Estimates for ideal, clean interfaces

| formula | functional | separation work [J/m²] |
|---|---|---|
| In(110) (I4/mmm) grown on PtSi(100) (Pnma) | ML-predicted r2SCAN+rVV10 | 2.13 |